Estimates for ideal, clean interfaces

Crystal & Method & Remark & Ideal work of separation [J m-2] \\
\hline
face-centered cubic Pb(111)/α-Tl(10-11) & ML-predicted r2SCAN+rVV10 & - & 0.97 \\
Fm-3m Ag(111) on C2/c Ba2ZnO3(001) & ML-predicted r2SCAN+rVV10 & this method failed a lab check: work of separation & 0.8 \\
cubic LuMg(111)/α-W(111) & ML-predicted r2SCAN+rVV10 & - & 3.85 \\
cubic ZrN(100)/rhombohedral NaN3(11-20) & ML-predicted r2SCAN+rVV10 & this method failed a lab check: work of separation & 0.93 \\
B2 SmRh(110)/tetragonal Hf3Ge2(100) & ML-predicted r2SCAN+rVV10 & - & 3.08 \\
hexagonal Pt2B(0001)/cubic GaAs(111)B & ML-predicted r2SCAN+rVV10 & this method failed a lab check: work of separation & 2.57 \\
cubic GaSb(100)/β-Mg2Si(110) & ML-predicted r2SCAN+rVV10 & - & 0.98 \\
Pm-3m LuPd(100) on P4/nmm Bi2OS2(001) & ML-predicted r2SCAN+rVV10 & this method failed a lab check: work of separation & 3.3 \\
Ti(0001) on top of Ta-ended Ta2AlC(0001) (211 MAX type) & ML-predicted r2SCAN+rVV10 & this method has passed no lab check, and failed one on pairs that react & 5.05 \\
Im-3m Cr(110) on I-42d AgGaSe2(103) & ML-predicted r2SCAN+rVV10 & this method failed a lab check: work of separation & 2.38 \\
I4/mmm Pt2Si(112) on I4/mmm Ba3In2O6(001) & ML-predicted r2SCAN+rVV10 & this method failed a lab check: work of separation & 1.35 \\
P4/mmm FePt(001) on Fm-3m InTe(111) & ML-predicted r2SCAN+rVV10 & - & 2.38 \\
tetragonal TiSb2(110)/L12-ordered CuAu3(111) & ML-predicted r2SCAN+rVV10 & - & 2.23 \\
tetragonal WSi2(101)/tetragonal TiH2(101) & ML-predicted r2SCAN+rVV10 & - & 2.58 \\
B2 ThTe(111)/B2 YbIn(111) & ML-predicted r2SCAN+rVV10 & - & 2.75 \\
Pm-3n Nb3Au(100) on Fm-3m Rb2SnCl6(100) & ML-predicted r2SCAN+rVV10 & this method failed a lab check: work of separation & 0.61 \\